Estimated by a model fitted to DFT

Task: estimate the ML-HSE06 result for Sb on Si's site next to a vacancy of Si in beta-Si3N4 [P63/m].
Answer: E_bind (> 0 is attractive) for Sb_Si[+] + V_Si[0] ⇌ (Sb_Si–V_Si)[+] 1.01 eV

Task: estimate the ML-HSE06 result for an As_La-Zn_La pair in A-La2O3.
Answer: E_bind (> 0 is attractive) for As_La[2−] + Zn_La[−] ⇌ (As_La–Zn_La)[3−] 0.27 eV

Q: What does ML-estimated HSE06 give for the complex formed by the vacancy and vanadium in an interstitial position in diamond cubic Si?
A: The E_bind (> 0 is attractive) for EF at midgap is 2.65 eV.

Q: What does ML-predicted HSE06 give for a Sr_In-Zr_In pair in zinc blende InP?
A: The E_bind (> 0 is attractive) for neutral defects is 1.69 eV.

Q: What does ML-predicted HSE06 give for a Ge_In-Mn_In pair in monoclinic InGaZnO4 [P2/m] (an ordered alloy)?
A: The E_bind (> 0 is attractive) for Ge_In[+] + Mn_In[2+] ⇌ (Ge_In–Mn_In)[3+] is -0.52 eV.

Q: What does estimated HSE06 give for a P_Mo-Y_Mo pair in 2H-MoS2?
A: The E_bind (> 0 is attractive) for P_Mo[−] + Y_Mo[−] ⇌ (P_Mo–Y_Mo)[2−] is 0.28 eV.

Q: What does estimated HSE06 give for interstitial Mn next to interstitial O in 4H-SiC [P63mc]?
A: The E_bind (> 0 is attractive) for Mn_i[0] + O_i[0] ⇌ (Mn_i–O_i)[0] is 1.44 eV.

Q: What does ML-estimated HSE06 give for a H_i-Li_i pair in diamond-cubic Ge?
A: The E_bind (> 0 is attractive) for neutral defects is 1.44 eV.

Q: What does estimated HSE06 give for a Si_O-V_O pair in monoclinic HfO2 [P21/c]?
A: The E_bind (> 0 is attractive) for Fermi level at the host's own trapped hole's level is -2.11 eV.

Task: estimate the ML-estimated HSE06 result for a Fe_i-Li_i pair in β-Ga2O3.
Answer: E_bind (> 0 is attractive) for neutral defects 0.19 eV

Task: estimate the surrogate HSE06 result for Te on O's site next to interstitial F in alpha-quartz SiO2 [P3221].
Answer: E_bind (> 0 is attractive) for Te_O[+] + F_i[0] ⇌ (Te_O–F_i)[+] 3.58 eV

Q: What does ML-estimated HSE06 give for an Ag_Al-N_O pair in theta-Al2O3?
A: The E_bind (> 0 is attractive) for Ag_Al[2−] + N_O[0] ⇌ (Ag_Al–N_O)[2−] is 0.3 eV.